A fitted model's guesses for known or invented materials.

ML-r2SCAN gives the Na3GaH (100) surface (Pm-3m) a surface energy γ of 0.31 J m⁻².

ML-r2SCAN predicts that amorphous Mg54Er27Sc19 oxynitride with 21% N (remark: a learned potential made the glass) has a formation energy per atom (ΔEf) of -2.56 eV/atom.

ML-HSE06 predicts that the BaSrSi (010) surface (P-1) (from the bulk band edges) has an ionization energy of 2.31 eV.

ML-DD-RSH-CAM predicts that a substitutional lithium impurity at the calcium site (LiCa) in Ca2Y6GeTeO16 (Pc) (remark: further charges may be stable) has an E(0/+) - E_VBM of 1.56 eV.

ML-r2SCAN+U predicts that Ba2GeSe4 (R-3m) (temp. 300 K) has a κ_lat without phonon-isotope scattering of 0.50 W m-1 K-1.

ML-r2SCAN predicts that Ba3Sr3Al8 (P1) has a plasma frequency ωp of 1.64 eV.

ML-r2SCAN+rVV10 with HSE06 band edges predicts that the LaScO3(100)/Sr(111) interface has a Schottky barrier to the conduction band of 1.29 eV.

ML-r2SCAN gives RbNaCuP (Pmmn) a hole eff. mass of 1.11 m_e.